Properties predicted by machine learning

* I-42d SiO2(110) on I4/mmm SnF4(001): ML-r²SCAN+rVV10 with HSE06 band edges band offset VBM(SiO2) − VBM(SnF4) 1.6 eV